Crystal; Theory; Remark; Elastic modulus [GPa]
amorphous gallium tin germanium oxide (Ga0.41Sn0.39Ge0.2O1.795); ML-r2SCAN+rVV10; a learned potential made the glass; 114
a-Se-Nb (26 at.% Nb, balance Se); ML-r2SCAN+rVV10; a learned potential made the glass; 24.9
amorphous Ca46Zr29Y25 oxide; ML-r2SCAN+rVV10; a learned potential made the glass; 97
amorphous Zn9Se47S44; ML-r2SCAN+rVV10; a learned potential made the glass; 13.3
amorphous Ta43Ti44Sc9Zr4 oxide; ML-r2SCAN+rVV10; a learned potential made the glass; 106
a-GeHfON (26.7 at.% Ge, 7.5 at.% Hf, 60.5 at.% O and 5.3 at.% N); ML-r2SCAN+rVV10; a learned potential made the glass; 73
amorphous Mo75La25 oxynitride with 39% N; ML-r2SCAN+rVV10; a learned potential made the glass; 94
a-SiYON (35 at.% Si, 5.7 at.% Y, 20.8 at.% O and 38.5 at.% N); ML-r2SCAN+rVV10; a learned potential made the glass; 173
amorphous Si78Ti22 oxide; ML-r2SCAN+rVV10; a learned potential made the glass; 62
amorphous bismuth magnesium silicon oxide (Bi0.48Mg0.35Si0.17O1.41); ML-r2SCAN+rVV10; a learned potential made the glass; 67
a-Se-Ge-S (21 at.% Ge and 18 at.% S, balance Se); ML-r2SCAN+rVV10; a learned potential made the glass; 12.3
amorphous In9Sn10S81; ML-r2SCAN+rVV10; a learned potential made the glass; 20.0
amorphous germanium tungsten zinc oxide (Ge0.73W0.16Zn0.11O2.05); ML-r2SCAN+rVV10; a learned potential made the glass; 44.0
amorphous bismuth titanium lanthanum oxide (Bi0.63Ti0.23La0.14O1.615); ML-r2SCAN+rVV10; a learned potential made the glass; 57
a-Te-In-Sb (24 at.% In and 15 at.% Sb, balance Te); ML-r2SCAN+rVV10; a learned potential made the glass; 23.6
a-IGZO (Ga:Zn:In = 61:21:18); ML-r2SCAN+rVV10; a learned potential made the glass; 108
amorphous aluminum silicon oxide (Al0.56Si0.44O1.72); ML-r2SCAN+rVV10; a learned potential made the glass; 100
amorphous phosphorus zinc magnesium oxide (P0.68Zn0.26Mg0.06O2.02); ML-r2SCAN+rVV10; a learned potential made the glass; 54
amorphous aluminum zirconium germanium oxide (Al0.62Zr0.26Ge0.12O1.69); ML-r2SCAN+rVV10; a learned potential made the glass; 140
a-SiCaYON (25.3 at.% Si, 12.8 at.% Ca, 2 at.% Y, 46.7 at.% O and 13.2 at.% N); ML-r2SCAN+rVV10; a learned potential made the glass; 93
a-Te-Sb-Ge (32 at.% Sb and 4 at.% Ge, balance Te); ML-r2SCAN+rVV10; a learned potential made the glass; 20.7
amorphous B52Sc28Ti20 oxide; ML-r2SCAN+rVV10; a learned potential made the glass; 84
amorphous Ge26S5P7Se62; ML-r2SCAN+rVV10; a learned potential made the glass; 15.0
amorphous gallium zinc tin oxide (Ga0.56Zn0.29Sn0.15O1.43); ML-r2SCAN+rVV10; a learned potential made the glass; 112